the a-Al₀.₈Hf₀.₂O₁.₆–Si₃Ge interface was studied in ML-r2SCAN with hybrid band edges (remark: a learned potential made the glass; this method failed a lab check), where its electron barrier equals 1.96 eV.
GdGeO₆Sb (space group No. 149) was studied in ML-r2SCAN, where its electronic permittivity by r2SCAN equals 3.73.
Nd₄Se₅Te (space group No. 82) (300 K) was studied in ML-r2SCAN, where its isotopically pure lattice thermal conductivity equals 1.30 W/(m K).
The (021) surface plane of Hg₂O₄Pb (space group No. 65) was studied in ML-r2SCAN, where its work function equals 5.91 eV.
Si₀.₅₈B₀.₂₂La₀.₁₁Y₀.₀₉O₀.₈₉₅N₀.₅₉₇ glass was studied in ML-r2SCAN+rVV10 (remark: a learned potential made the glass), where its Young's modulus equals 104 GPa.
amorphous Sb22Ge31Se47 was studied in ML-r2SCAN+rVV10 (remark: a learned potential made the glass), where its formation energy equals -0.09 eV/atom.
CaMgP3O2N5 (space group P21/c) was studied in ML-r2SCAN, where its hole mass equals 3.3 m_e.
The (107) surface plane of Hf₂RhTa₂ (space group No. 139) was studied in ML-r2SCAN, where its work function equals 4.17 eV.
Within ML-r2SCAN with HSE06 band edges, LaS on 6H-SiC(000-1) (remark: this method failed a lab check) is found to have an electron barrier of 2.55 eV.
YPd3 on InAs(001) was studied in ML-r2SCAN, where its interface energy equals 0.33 J/m².
Pnma Ni2Si(100) on Ama2 Sr2SnS4(010) was studied in ML-r2SCAN+rVV10 with HSE06 band edges (remark: this method failed a lab check), where its electron barrier equals 1.31 eV.
Within ML-r2SCAN, Hf₂Os₃Sn₂Ta₁₁W₆ (space group No. 2) is found to have a shear modulus of 103 GPa.